# Output of a DFT surrogate for known or invented materials (not calculations)

We ran ML-r2SCAN+rVV10 on Tl(0001) on LaInO3(100) (orthorhombic perovskite structure) (remark: this method failed a lab check) and found that its work of separation is 0.72 J/m². When RbZnF3 (P212121) is calculated with ML-r²SCAN, the electronic permittivity is 2.20. We ran an ML model of the study of adsorption in HSE06 (starting from r2SCAN's structures) on the (104) surface plane of MnFe2Al5 intermetallic (P4/mmm) and found that its adsorption energy of O by HSE06 is -1.03 eV. When Sc2GaCu2Sn (I4) is calculated with ML-r²SCAN, the shear modulus is 56 GPa. We ran ML-r2SCAN+rVV10 with HSE06 band edges on a CsBr(110)/SrF2(111) stack and found that its valence offset (film less substrate) is 3.01 eV. When YF3(001) covered by Bi(0001) is calculated with ML-r2SCAN+rVV10 with HSE06 band edges, the electron barrier is 4.44 eV. We ran ML-HSE on C38H36 (P-1) and found that its predicted band gap is 3.70 eV. When AcHfTl2Te3NO16 (P21/m) is calculated with ML-r²SCAN, the bulk modulus is 76 GPa.